Estimates for ideal, clean interfaces

R-3m Pt3Te4(0001) on P-3m1 SrZn2P2(0001) by surrogate r2SCAN+rVV10 (remark: this method failed a lab check: work of separation) → work of separation 0.8 J/m²
Pnma ZrPtGe(100) on Pm-3n Nb3Au(110) by surrogate r2SCAN+rVV10 → work of separation 4.36 J/m²
I4mm BaSrTi2O6(110) [perovskite (100)] on Pnma CaTiO3(010) by surrogate r2SCAN+rVV10 → work of separation 2.89 J/m²
ScNi$_2$(111) on an AlAs(111)B substrate by surrogate r2SCAN+rVV10 (remark: this method failed a lab check: work of separation) → work of separation 2.67 J/m²